Rough figures, taken from calculations and perturbed at random.

Going by approximate HSE06, the binding energy (positive if they attract) (Sn_In(+1) + v_As(+1) + 2 e⁻ → Sn_In–v_As(0)) for a vacant As site complexed with a Sn atom occupying an In lattice site in CuAu-I ordered InGaAs2 (modeled as an ordered alloy) should be about 0.18 eV.
Result for interstitial Cu complexed with a N atom occupying an O lattice site in α-quartz silicon(IV) oxide, approximate PBE0 level, binding energy (positive if they attract) (N_O(0) + Cu_i(+2) → N_O–Cu_i(+2)): 0.75 eV.
If you need the binding energy (positive if they attract) (v_Hf(0) + v_O(+2) → v_Hf–v_O(+2)) for an oxygen–hafnium divacancy in zircon-type hafnium(IV) silicate (remark: the host may rearrange around v_Hf–v_O(+2)), approximate HSE06 gives 2.11 eV.
Based on approximate HSE06, the binding energy (positive if they attract) (Fermi level at the valence band's top) for interstitial H complexed with a vacant Zn site in zincite (zinc monoxide) is estimated at about 1.6 eV.
Note that the approximate HSE06 binding energy (positive if they attract) (Fermi level at the conduction band's bottom) for interstitial F complexed with a Zr atom occupying a Si lattice site in alpha-quartz silicon(IV) oxide (#154) (remark: Zr_Si–F_i can rearrange into a lower defect; F_i can rearrange into a lower defect) is about 0.37 eV.
The approximate HSE06 result for the binding energy (positive if they attract) (Ca_Al(-1) + O_N(+1) → Ca_Al–O_N(0)) of an O atom occupying a N lattice site complexed with a Ca atom occupying an Al lattice site in w-aluminium nitride is 1.2 eV.
Estimated binding energy (positive if they attract) (Cd_Ga(-1) + Cd_Ga(0) → Cd_Ga–Cd_Ga(-1)) for Cd on Ga's site next to Cd on Ga's site in wurtzite GaN (P63mc) (approximate HSE06): about 0.28 eV.
With approximate HSE06, the binding energy (positive if they attract) (C_O(+1) + Cu_i(+1) → C_O–Cu_i(+2)) for interstitial Cu complexed with a C atom occupying an O lattice site in quartz (silicon(IV) oxide) (#154) is 0.33 eV.
The binding energy (positive if they attract) (vanadium_Si(0) + F_i(+1) → vanadium_Si–F_i(+1)) obtained with approximate r2SCAN for vanadium (V, which isn't a vacancy) on Si's site next to interstitial F in 4H-SiC (P63mc) is 1.6 eV.
For interstitial H complexed with a W atom occupying a Hf lattice site in monoclinic hafnium dioxide (remark: some electrons of W_Hf–H_i(-2) may be the host's own), the binding energy (positive if they attract) (W_Hf(-1) + H_i(-1) → W_Hf–H_i(-2)) expected from approximate HSE06 is 0.12 eV.
Question: For interstitial C complexed with a Cl atom occupying a C lattice site in 4H-carborundum (remark: Cl_C–C_i(0) has rearranged away from the named sites), what is the binding energy (positive if they attract) (Cl_C(0) + C_i(0) → Cl_C–C_i(0)) in approximate r2SCAN? Answer: 3.44 eV.
Next is a Sn atom occupying a Si lattice site complexed with a B atom occupying a Si lattice site in α-quartz silicon(IV) oxide (remark: the host may rearrange around B_Si–Sn_Si(+1)), where approximate r2SCAN puts the binding energy (positive if they attract) (B_Si(+1) + Sn_Si(0) → B_Si–Sn_Si(+1)) at about 0.33 eV.
Q: What is the approximate HSE06 binding energy (positive if they attract) (Fermi level at the conduction band's bottom) for interstitial C complexed with a Ti atom occupying a Si lattice site in 4H-carborundum (#186)? A: about 1.60 eV.
Approximate HSE06 predicts the binding energy (positive if they attract) (Fermi level at the conduction band's bottom) for a Sn atom occupying a Hf lattice site complexed with a Sc atom occupying a Hf lattice site in baddeleyite-type hafnium dioxide to be -0.59 eV.
The approximate HSE06 binding energy (positive if they attract) (B_Si(0) + Mg_Si(0) → B_Si–Mg_Si(0)) for B on Si's site next to Mg on Si's site in α-quartz SiO2 (P3221) (remark: the host may rearrange around Mg_Si(0)) is 2.79 eV.
